{"formula": "P6/mmm TaB2(10-12) on Fm-3m Li2O(111)", "xc": "ML-r²SCAN+rVV10", "remark": "this method failed a lab check", "interface separation energy [J/m²]": 1.42}
{"formula": "InGaO3(11-20) [P63/mmc]/CuAlO2(01-12) [R-3m] junction", "xc": "ML-r²SCAN+rVV10", "remark": "this method failed a lab check", "interface separation energy [J/m²]": 1.22}
{"formula": "Cu(100) [Fm-3m]/ScCl3(0001) [R-3] junction", "xc": "ML-r²SCAN+rVV10", "remark": "this method failed a lab check", "interface separation energy [J/m²]": 0.33}
{"formula": "Cu2SiSe3(010) [Cc]/SiC2N4(110) [Pn-3m] junction", "xc": "ML-r²SCAN+rVV10", "remark": "this method failed a lab check", "interface separation energy [J/m²]": 0.45}
{"formula": "Nb5Te4(110) [I4/m]/Sb2Te(0001) [P-3m1] junction", "xc": "ML-r²SCAN+rVV10", "remark": "this method failed a lab check", "interface separation energy [J/m²]": 0.45}
{"formula": "RbTbSe2(10-11) [R-3m]/GaAs(110) [F-43m] junction", "xc": "ML-r²SCAN+rVV10", "remark": "this method failed a lab check", "interface separation energy [J/m²]": 0.32}
{"formula": "PbSe(110) [Fm-3m]/MoS2(0001) [P63/mmc] junction", "xc": "ML-r²SCAN+rVV10", "remark": "this method failed a lab check", "interface separation energy [J/m²]": 0.31}
{"formula": "Pnma Co2Si(100) on P4/mmm MnPt(101)", "xc": "ML-r²SCAN+rVV10", "remark": "this method failed a lab check", "interface separation energy [J/m²]": 3.95}
{"formula": "SnO(001) [P4/nmm]/NbP(001) [I41md] junction", "xc": "ML-r²SCAN+rVV10", "remark": "this method failed a lab check", "interface separation energy [J/m²]": 2.04}
{"formula": "Pnma Ni2Si(001) on R-3 MgPdF6(01-12)", "xc": "ML-r²SCAN+rVV10", "remark": "this method failed a lab check", "interface separation energy [J/m²]": 3.16}
{"formula": "GdScO3(110) [Pnma]/GdNbO4(010) [C2/c] junction", "xc": "ML-r²SCAN+rVV10", "remark": "this method failed a lab check", "interface separation energy [J/m²]": 1.56}
{"formula": "MgPd(100) [Pm-3m]/Ba2Bi2O5(100) [P21/c] junction", "xc": "ML-r²SCAN+rVV10", "remark": "this method failed a lab check", "interface separation energy [J/m²]": 1.23}
{"formula": "F-43m NiMnSb(100) on F-43m CuI(110)", "xc": "ML-r²SCAN+rVV10", "remark": "this method failed a lab check", "interface separation energy [J/m²]": 1.32}
{"formula": "K(110) [Im-3m]/LaSeF(0001) [P63/mmc] junction", "xc": "ML-r²SCAN+rVV10", "remark": "this method failed a lab check", "interface separation energy [J/m²]": 0.75}
{"formula": "ZnO(0001)A [P63mc]/CdSe(110) [F-43m] junction, lattice match 2", "xc": "ML-r²SCAN+rVV10", "remark": "this method failed a lab check", "interface separation energy [J/m²]": 1.08}
{"formula": "GaN(111)A [F-43m]/KAuO2(010) [Pmmm] junction", "xc": "ML-r²SCAN+rVV10", "remark": "this method failed a lab check", "interface separation energy [J/m²]": 0.84}
{"formula": "La2TiO5(001) [Pnma]/Ca2Ta2O7(110) [Fd-3m] junction", "xc": "ML-r²SCAN+rVV10", "remark": "this method failed a lab check", "interface separation energy [J/m²]": 1.61}
{"formula": "Nb21S8(110) [I4/m]/CrB(010) [Cmcm] junction", "xc": "ML-r²SCAN+rVV10", "remark": "this method failed a lab check", "interface separation energy [J/m²]": 5.15}
{"formula": "P21/m HfS3(001) on P63mc CdSe(11-20)", "xc": "ML-r²SCAN+rVV10", "remark": "this method failed a lab check", "interface separation energy [J/m²]": 0.24}
{"formula": "Sc3InN(100) [Pm-3m]/AlGaAs2(112) [P-4m2] [zincblende (110)] junction", "xc": "ML-r²SCAN+rVV10", "remark": "this method failed a lab check", "interface separation energy [J/m²]": 1.71}
{"formula": "AlTaO4(010) [Pbcn]/ScCl3(0001) [R-3] junction", "xc": "ML-r²SCAN+rVV10", "remark": "this method failed a lab check", "interface separation energy [J/m²]": 0.28}
{"formula": "Bi2O2Te(103) [I4/mmm]/ZrO2(111) [Fm-3m] junction", "xc": "ML-r²SCAN+rVV10", "remark": "this method failed a lab check", "interface separation energy [J/m²]": 0.73}
{"formula": "WN(10-10) [P-6m2]/Al(111) [Fm-3m] junction", "xc": "ML-r²SCAN+rVV10", "remark": "this method failed a lab check", "interface separation energy [J/m²]": 1.82}
{"formula": "Ag(111) [Fm-3m]/Y2C(0001) [R-3m] junction", "xc": "ML-r²SCAN+rVV10", "remark": "this method failed a lab check", "interface separation energy [J/m²]": 2.54}
{"formula": "BaSb2O6(10-12) [P-31m]/SrBi2Ta2O9(100) [Cmc21] junction", "xc": "ML-r²SCAN+rVV10", "remark": "this method failed a lab check", "interface separation energy [J/m²]": 1.37}
{"formula": "BaNiF6(11-20) [R-3m]/GeSe(100) [Pnma] junction", "xc": "ML-r²SCAN+rVV10", "remark": "this method failed a lab check", "interface separation energy [J/m²]": 0.56}
{"formula": "Pbam Ru5Si3(010) on F-43m YNiSb(110)", "xc": "ML-r²SCAN+rVV10", "remark": "this method failed a lab check", "interface separation energy [J/m²]": 3.09}
{"formula": "NiAl(111) [Pm-3m]/As2Te3(001) [C2/m] junction", "xc": "ML-r²SCAN+rVV10", "remark": "this method failed a lab check", "interface separation energy [J/m²]": 2.19}
{"formula": "Bi(01-12) [R-3m]/Al2TiO5(010) [Cmcm] junction", "xc": "ML-r²SCAN+rVV10", "remark": "this method failed a lab check", "interface separation energy [J/m²]": 0.29}
{"formula": "Hf2Ge(101) [I4/mcm]/Sb2Te(0001) [P-3m1] junction", "xc": "ML-r²SCAN+rVV10", "remark": "this method failed a lab check", "interface separation energy [J/m²]": 1.76}
{"formula": "CaAg(001) [Cmcm]/SiB3(010) [Imma] junction", "xc": "ML-r²SCAN+rVV10", "remark": "this method failed a lab check", "interface separation energy [J/m²]": 2.23}
{"formula": "Mg2Sn(110) [Fm-3m]/CaMg2As2(0001) [P-3m1] junction", "xc": "ML-r²SCAN+rVV10", "remark": "this method failed a lab check", "interface separation energy [J/m²]": 0.79}